ML-r²SCAN+U predicts that monoclinic ZnFeTaO5 in C2/c, No. 15 has a predicted electronic band gap of 2.75 eV.
ML-r2SCAN meta-GGA gives a dilute Cr solute in Pd in Fm-3m a solution energy relative to the elemental solute of -0.69 eV.
ML-r²SCAN+U gives monoclinic KVP2O7 in P21/c, No. 14 a conduction-band effective mass of 13.4 m₀.
ML-r²SCAN+rVV10 with HSE06 band edges gives Pd(001) on β-silicon nitride-type Si3N4(0001) a Φ_Bn of 4.20 eV.
ML-r2SCAN meta-GGA predicts that cubic NaAg3Pa4O12 in Im-3, No. 204 has a predicted electronic band gap of 2.54 eV.
ML-r2SCAN meta-GGA predicts that Pd-doped Co at 800 K has a grain boundary segregation free energy of -0.31 eV.
ML-r²SCAN with HSE06 band edges predicts that V_H in orthorhombic Zn(OH)Br in Pnma, No. 62 (remark: further charges may be stable) has an ε(0/+) − E_v of 0.83 eV.
ML-r2SCAN meta-GGA gives monoclinic HfTi3GaB3 in P21, No. 4 a G-modulus of 139 GPa.
ML-r2SCAN meta-GGA predicts that orthorhombic SrLaCuO2(BO3) in I222, No. 23 (remark: without LO-TO splitting) has a top zone-centre optical mode of 1240 cm-1.
ML-r²SCAN+U predicts that the (0 1 0) face of monoclinic SrCoAs2O7 in P21/c, No. 14 (from the bulk band edges) has a VBM depth below vacuum of 6.55 eV.
ML-r2SCAN meta-GGA gives monoclinic TiPdP2O7 in C2, No. 5 a predicted electronic band gap of 0.86 eV.
ML-r2SCAN meta-GGA gives Li2PdF6 in P-31m a hole eff. mass of 5.6 m₀.
ML-r²SCAN+rVV10 predicts that CaAg2(NH3)2(CN)4 in C2/c has a hole eff. mass of 1.50 m₀.
ML-r²SCAN+rVV10 gives Ti(0001) on NaCl(001) (remark: this method failed a lab check) a W_sep of 0.58 J/m2.
ML-r2SCAN meta-GGA gives the (111) surface of Ti4NiAu in P4/mmm a surface energy per unit area of 2.02 J/m2.
ML-r²SCAN+rVV10 predicts that orthorhombic AgAu2PS4 in I222, No. 23 (remark: without LO-TO splitting) has a top zone-centre optical mode of 530 cm-1.